Crystal  Method  Remark  Result
PbZrxTi1−xO3 (x = 0.25)/NaxAg1−xTaO3 (x = 0.5) heterostructure, strained to CaZr0.75Ti0.25O3 (001)  an ML model of a dielectric-dependent hybrid + spin-orbit coupling  this method failed a lab check  valence band offset Ev(PbZr0.25Ti0.75O3) − Ev(Na0.5Ag0.5TaO3) 0.62 eV
β-Al0.5In0.25Ga1.25O3/β-Al1.25In0.25Ga0.5O3 heterostructure, strained to β-Al0.25Ga1.75O3 (−201)  an ML model of a dielectric-dependent hybrid + spin-orbit coupling  this method failed a lab check  valence band offset Ev(β-Al0.5In0.25Ga1.25O3) − Ev(β-Al1.25In0.25Ga0.5O3) 0.28 eV
β-Al0.25In0.5Ga1.25O3/β-Al0.75In0.25GaO3 on β-Ga2O3(001)  an ML model of a dielectric-dependent hybrid + spin-orbit coupling  this method failed a lab check  valence band offset Ev(β-Al0.25In0.5Ga1.25O3) − Ev(β-Al0.75In0.25GaO3) 0.22 eV
LaAlxLu1−xO3 (x = 0.25)/PbTiO3 heterostructure, strained to SrTiO3 (001)  an ML model of a dielectric-dependent hybrid + spin-orbit coupling  this method failed a lab check  valence band offset Ev(LaAl0.25Lu0.75O3) − Ev(PbTiO3) -0.62 eV